{"compound": "Pr20Al4Ga6O45", "space_group": "Cm", "system": "at 300 K", "method": "ML-r²SCAN+rVV10", "isotopically pure lattice thermal conductivity [W/(m K)]": 1.98}
{"compound": "cubic Mn3V2Si3O12", "space_group": "Ia-3d", "system": "at 300 kelvin", "method": "ML-r²SCAN+U", "isotopically pure lattice thermal conductivity [W/(m K)]": 2.69}
{"compound": "triclinic BaY2UTe6", "space_group": "P-1", "system": "at 300 kelvin", "method": "ML-r²SCAN+rVV10", "isotopically pure lattice thermal conductivity [W/(m K)]": 1.16}
{"compound": "SrGa2Se4", "space_group": "P4/nbm", "system": "at 300 K", "method": "ML-r²SCAN+rVV10", "isotopically pure lattice thermal conductivity [W/(m K)]": 2.99}
{"compound": "rhombohedral TiTa(AsO4)3", "space_group": "R3c", "system": "at 300 kelvin", "method": "ML-DFT-r2SCAN", "isotopically pure lattice thermal conductivity [W/(m K)]": 1.45}
{"compound": "triclinic VBr3", "space_group": "P-1", "system": "at 300 kelvin", "method": "ML-r²SCAN+U+rVV10", "isotopically pure lattice thermal conductivity [W/(m K)]": 2.45}
{"compound": "orthorhombic ordered ZnTe0.25S0.75", "space_group": "Pmn21", "system": "at 300 kelvin", "method": "ML-DFT-r2SCAN", "isotopically pure lattice thermal conductivity [W/(m K)]": 15.4}
{"compound": "monoclinic SrScRhS4", "space_group": "P21/m", "system": "temperature: 300", "method": "ML-DFT-r2SCAN", "mean lattice thermal conductivity with one isotope of each element at 300 K by the Boltzmann equation in r2SCAN [W/(m K)]": 3.11}
{"compound": "rhombohedral Li6ScAs3", "space_group": "R-3m", "system": "temperature: 300", "method": "ML-DFT-r2SCAN", "mean lattice thermal conductivity with one isotope of each element at 300 K by the Boltzmann equation in r2SCAN [W/(m K)]": 2.07}
{"compound": "SrLi9H5O3", "space_group": "Pmmm", "system": "temperature: 300", "method": "ML-DFT-r2SCAN", "mean lattice thermal conductivity with one isotope of each element at 300 K by the Boltzmann equation in r2SCAN [W/(m K)]": 3.7}
{"compound": "orthorhombic AgFePt2O6", "space_group": "Cmmm", "system": "at 300 kelvin", "method": "ML-DFT-r2SCAN", "isotopically pure lattice thermal conductivity [W/(m K)]": 20.7}
{"compound": "monoclinic Rb2PbMgBr6", "space_group": "P21/c", "system": "at 300 kelvin", "method": "ML-r²SCAN+rVV10", "isotopically pure lattice thermal conductivity [W/(m K)]": 0.45}
{"compound": "Sr3GeO5", "space_group": "P4/ncc", "system": "at 300 K", "method": "ML-DFT-r2SCAN", "isotopically pure lattice thermal conductivity [W/(m K)]": 1.88}
{"compound": "rhombohedral TiYbO3", "space_group": "R-3", "system": "at 300 kelvin", "method": "ML-r²SCAN+U", "isotopically pure lattice thermal conductivity [W/(m K)]": 6.1}
{"compound": "LiAl5Ru2O12", "space_group": "Pbam", "method": "ML-DFT-r2SCAN", "mean lattice thermal conductivity with one isotope of each element at 300 K by the Boltzmann equation in r2SCAN [W/(m K)]": 11.3}
{"compound": "Mg2Al3V9FeO23", "space_group": "Imm2", "system": "at 300 K", "method": "ML-r²SCAN+U", "isotopically pure lattice thermal conductivity [W/(m K)]": 12.0}